Output of a DFT surrogate for real and hypothetical materials (not simulated directly)

Calculations on RhBaSi (space group P2_13, no. 198) with ML-r2SCAN meta-GGA yield an elastic constant (C12) of 63 GPa.
With ML-r2SCAN meta-GGA, we obtain for Mg3BN3 (space group Cmcm, no. 63) an elastic constant (C12) of 71 GPa.
Calculations on Eu2BaK9 (space group P-3c1, no. 165) with ML-r2SCAN meta-GGA yield an elastic constant (C12) of 4 GPa.
With ML-r2SCAN meta-GGA, we obtain for Ag6GaTa (space group P4/mmm, no. 123) an elastic constant (C12) of 85 GPa.
With ML-r2SCAN meta-GGA, we obtain for Y2FeRuAl4 (space group Amm2) an elastic constant (C12) of 90 GPa.
Calculations on Ga3CoGe (space group P21/m) with ML-r2SCAN meta-GGA yield an elastic constant (C12) of 57 GPa.
With ML-r2SCAN meta-GGA, we obtain for Cu5Co3Cr12Li10S30 (space group F-43m, no. 216) an elastic constant (C12) of 56 GPa.
With ML-r2SCAN meta-GGA, we obtain for Ir2Pt6O (space group P2_1/c, no. 14) an elastic constant (C12) of 223 GPa.
Calculations on Sc4AlAs6Au22 (space group P4/mbm) with ML-r2SCAN meta-GGA yield an elastic constant (C12) of 103 GPa.
With ML-r2SCAN meta-GGA, we obtain for NiCuZn3B3 (space group Imm2, no. 44) an elastic constant (C12) of 97 GPa.
With ML-r2SCAN meta-GGA, we obtain for Ge2SiS6 (space group I-42d) an elastic constant (C12) of 14 GPa.
Calculations on In6Li2Na4Se3S9 (space group C2, no. 5) with ML-r²SCAN+rVV10 yield an elastic constant (C12) of 23 GPa.
With ML-r²SCAN+rVV10, we obtain for ordered Si6Li5.5K0.5O3P (space group P-1, no. 2) an elastic constant (C12) of 31 GPa.
Calculations on SnSr2Se4 (space group Pnma, no. 62) with ML-r²SCAN+rVV10 yield an elastic constant (C12) of 24 GPa.
With ML-r2SCAN meta-GGA, we obtain for GaCa2SbO6 (space group R3, no. 146) an elastic constant (C12) of 130 GPa.
Calculations on Ga2SrCa2O6 (space group I4/mmm, no. 139) with ML-r2SCAN meta-GGA yield an elastic constant (C12) of 141 GPa.